Surrogate-model predictions

formula & functional & remark & work of separation [J/m²] \\
\hline
R-3m Ba2NF (01-12) with a Fm-3m K2PdCl6 (111) overlayer & ML-r2SCAN+rVV10 & - & 1.05 \\
Pm-3m YPd3 (100) with a Pm-3m NiAl (111) overlayer & ML-r2SCAN+rVV10 & - & 3.88 \\
I4/mmm Th2N2Te (103) with a R-3m RbLuSe2 (11-20) overlayer & ML-r2SCAN+rVV10 & - & 0.75 \\
Cmcm ScGe2(010) on Fm-3m PbTe(111) & ML-r2SCAN+rVV10 & this method failed a lab check: work of separation & 1.12 \\